Estimates for ideal, clean interfaces

ML-estimated r2SCAN+rVV10 predicts that an Im-3m Ta(100)/Pm-3m LaCd(110) junction has a separation work of 2.7 J/m2.
ML-estimated r2SCAN+rVV10 gives a Cmcm ZrSi2(001)/I4/mmm RbAgO(110) junction (remark: this method failed a lab check: work of separation) a separation work of 1 J/m2.
ML-estimated r2SCAN+rVV10 predicts that P42/mnm TaO2(110) on Ibam Ba2ZnAs2(010) (remark: this method failed a lab check: work of separation) has a separation work of 0.9 J/m2.
ML-estimated r2SCAN+rVV10 predicts that Hf(0001) on top of HfO2(001) (tetragonal zirconia structure) (remark: this method failed a lab check: a work of adhesion's change between two substrates) has an ideal work of separation (W_sep) of 2.4 J/m2.
ML-estimated r2SCAN+rVV10 gives Hf(0001) on HfSi(210) (FeB structure) (remark: this method has passed no lab check, and failed one on pairs that react) an ideal work of separation (W_sep) of 3.9 J/m2.
ML-estimated r2SCAN+rVV10 predicts that Pm-3m ThTe(110) on R-3m PtCoO2(0001) has a separation work of 4.8 J/m2.
ML-estimated r2SCAN+rVV10 gives a Pm-3n V3Sb(110)/Fd-3m Lu2Ti2O7(110) junction (remark: this method failed a lab check: work of separation) a separation work of 2.4 J/m2.
ML-estimated r2SCAN+rVV10 predicts that R-3m PtCoO2(01-12) on P-3m1 Ta2C(01-11) has a separation work of 3.3 J/m2.
ML-estimated r2SCAN+rVV10 predicts that a P6/mmm LaGa2(10-12)/I4/mcm Ba3TiS5(001) junction (remark: this method failed a lab check: work of separation) has a separation work of 1.5 J/m2.
ML-estimated r2SCAN+rVV10 predicts that Pnma MgB4(001) on I-42d ZnSnP2(101) has a separation work of 1.5 J/m2.
ML-estimated r2SCAN+rVV10 gives a P6_3/mmc BN(0001)/Fm-3m CdF2(110) junction a separation work of 0.3 J/m2.
ML-estimated r2SCAN+rVV10 gives a P6_3/mmc NbSe2(0001)/P6_3/mcm Ti5Si3(10-10) junction a separation work of 2.8 J/m2.
ML-estimated r2SCAN+rVV10 gives R32 Ni3Se2(10-11) on Pnnm In4Se3(010) (remark: this method failed a lab check: work of separation) a separation work of 0.5 J/m2.
ML-estimated r2SCAN+rVV10 gives a Fd-3m Ge(100)/P2_1/c Ca3WO6(001) junction a separation work of 1.6 J/m2.
ML-estimated r2SCAN+rVV10 predicts that a R-3m NaRhO2(10-14)/I-4 ZnGa2Te4(100) junction has a separation work of 0.5 J/m2.
ML-estimated r2SCAN+rVV10 gives a Pm-3m FeCo(110)/Pmc2_1 ScAlN2(110) [wurtzite (10-10)] junction (remark: this method failed a lab check: work of separation) a separation work of 2.2 J/m2.
ML-estimated r2SCAN+rVV10 predicts that a Fm-3m Co(110)/I-42d CuGaTe2(110) junction (remark: this method failed a lab check: work of separation) has a separation work of 2.2 J/m2.
ML-estimated r2SCAN+rVV10 predicts that a P6_3/mcm Mn5Ge3(10-10)/P-4m2 InGaSb2(100) [zincblende (110)] junction (remark: this method failed a lab check: work of separation) has a separation work of 1.3 J/m2.
ML-estimated r2SCAN+rVV10 predicts that a Fm-3m Ca(100)/Im-3m Mo(110) junction has a separation work of 2.1 J/m2.
ML-estimated r2SCAN+rVV10 predicts that a P4/mmm CoPt(001)/Fd-3m Ge(110) junction (remark: this method failed a lab check: work of separation) has a separation work of 3.5 J/m2.
ML-estimated r2SCAN+rVV10 predicts that a P-3m1 SrMg2Bi2(0001)/P6_3/mmc Li3P(10-10) junction has a separation work of 0.7 J/m2.
ML-estimated r2SCAN+rVV10 gives a P6_3/mmc Ti2GaC(0001)/C2/m Ga4GeO8(20-1) junction (remark: this method failed a lab check: work of separation) a separation work of 3 J/m2.
ML-estimated r2SCAN+rVV10 predicts that I4/mmm Sr4P2O(101) on R-3c RhF3(01-12) has a separation work of 2.5 J/m2.
ML-estimated r2SCAN+rVV10 gives a Fm-3m Pd(100)/Pnma ZrGe(010) junction a separation work of 4 J/m2.
ML-estimated r2SCAN+rVV10 predicts that Im-3m Ta(100) on I4/mmm WSi2(001) has a separation work of 5.1 J/m2.
ML-estimated r2SCAN+rVV10 gives R-3m Y2C(0001) on P6/mmm YB2(11-20) a separation work of 2.1 J/m2.
ML-estimated r2SCAN+rVV10 gives Fm-3m ZrN(100) on Fm-3m ScSe(100) a separation work of 0.8 J/m2.
ML-estimated r2SCAN+rVV10 gives P21/c MoO2(100) on I4/mcm Ta2Ni(110) a separation work of 3.6 J/m2.
ML-estimated r2SCAN+rVV10 predicts that Ag(001) on Nb-ended NbB2(0001) (aluminium diboride structure) (remark: this method has passed no lab check, and failed one on pairs that react) has an ideal work of separation (W_sep) of 3.2 J/m2.
ML-estimated r2SCAN+rVV10 gives a P4/mmm FeNi(101)/P3_121 AlPO4(0001) junction (remark: this method failed a lab check: work of separation) a separation work of 1.7 J/m2.
ML-estimated r2SCAN+rVV10 gives a R-3m Sr3P2O8(0001)/P6_3/mmc GaS(0001) junction a separation work of 0.3 J/m2.
ML-estimated r2SCAN+rVV10 gives a P-6m2 WC(10-10)/I4/mcm Pt3Ge(101) junction a separation work of 3.4 J/m2.